Surrogate-model predictions

crystal & symmetry & case & method & remark & result \\
\hline
β-Ga2O3 & - & B_Ga-Mg_Ga pair & surrogate HSE06 & - & E_B (neutral) 0.54 eV \\
4H-SiC & P63mc & complex of a single Ga atom replacing Si and one Cr atom in an interstitial position at nearest-neighbour separation & estimated HSE06 & - & binding energy associated with Ga_Si(-1) + Cr_i(+2) → Ga_Si–Cr_i(+1) 1.41 eV \\
anatase TiO2 & - & single Mn interstitial immediately neighbouring Zr on the Ti sublattice & estimated HSE06 & - & charge-conserving binding energy for Zr_Ti(0) + Mn_i(+5) → Zr_Ti–Mn_i(+5) 0.01 eV \\
o-HfO2 & Pca21 & interstitial Li beside a Cu_i interstitial & ML-predicted HSE06 & - & binding energy (positive if they attract) (Cu_i(+2) + Li_i(+1) → Cu_i–Li_i(+3)) -0.18 eV \\
Si (silicon) & - & interstitial vanadium diffusion, q=+1 & ML-predicted DFT-r2SCAN & - & migration barrier 1.18 eV \\
fluorite CaF2 & - & Nb_Ca substitution next to a missing F atom & estimated HSE06 & shallow levels aren't counted & transition level above valence band (+1/0) 7.31 eV \\
diamond-cubic Ge & Fd-3m & interstitial C next to interstitial H & estimated HSE06 & - & binding energy of the complex formed via C_i(-1) + H_i(+1) → C_i–H_i(0) 2.3 eV \\
Hf0.5Zr0.5O2 in hafnia's polar orthorhombic form, with Hf and Zr in alternate (001) planes & - & Ca on Hf's site next to Zn on Hf's site & estimated HSE06 & - & fixed-charge binding energy for Ca_Hf(0) + Zn_Hf(-1) → Ca_Hf–Zn_Hf(-1) 1.1 eV \\
TaC & Fm-3m & Cr migration by the vacancy mechanism, rock-salt, on C's site, paired with a vacancy of C & ML-r2SCAN & - & migration barrier 4.33 eV \\
α-Al2O3 & - & -2 state of C_Al with a neighbouring V_Al & ML-HSE06 & - & hopping barrier for long-range diffusion 2.53 eV \\
cubic BN & - & F_N-In_B complex & surrogate HSE06 & shallow levels aren't counted & transition level above valence band (-1/-2) 5.23 eV \\
tetragonal ZrO2 & - & +1 state of O-site N with an adjacent O vacancy & ML-estimated r2SCAN & - & activation energy for migration 1.16 eV \\
BAs & - & Zr_B bound to a nearest-neighbour B vacancy [-1], zinc-blende & ML-r2SCAN & - & energy barrier for diffusion (excluding formation) 3.74 eV \\
zinc-blende GaP & F-43m & first-neighbour pair formed by substitutional Si on the Ga site and Se substituting for P & ML-estimated HSE06 & - & binding energy evaluated at mid-gap -0.62 eV \\
bixbyite In2O3 & - & nearest-neighbour configuration of the S-on-O substitution and substitutional Mg on the In site & ML-estimated HSE06 & shallow levels aren't counted & thermodynamic +3/+1 level above the valence band 1.4 eV \\
wurtzite GaN & - & O on N moving with a neighbouring V_N carrying total charge +4 & ML-predicted r2SCAN & - & migration barrier 2.3 eV \\